compound & space group & case & functional & remark & result \\
\hline
Mg3Rh2P2 & Pbcm & - & ML-r2SCAN & - & estimated bandgap 0.00 eV \\
SrPt(SO4)2 & C2/m & S vacancy & ML-r2SCAN with HSE06 band edges & further charges may be stable & (0/−) charge transition level above the VBM 1.48 eV \\